Rough figures, taken from calculations and perturbed at random

[approximate HSE06] HfZrO4 (Pc), substitutional C on the O sublattice next to an Y_Zr substitution, an ordered alloy: E(+2/+1) − E_VBM = 3.25 eV
[approximate HSE06] monoclinic HfO2 (P21/c), F on the O sublattice immediately neighbouring C on the O sublattice: +2/-1 ionization level above the VBM = 2.92 eV